These calculated values have been blurred a little, so none is exact

2H-MoS2 in P63/mmc, C on the S site next to C on the S site by approximate HSE06 hybrid DFT → (0/-1) acceptor level above the valence band 0.27 eV